* Tl₃InAt₄ (space group I4/mmm): ML-r2SCAN+rVV10 electron effective mass 0.230 electron masses
* Ba₂ZrS₄ (space group P3₂12): ML-r2SCAN meta-GGA electron effective mass 0.57 electron masses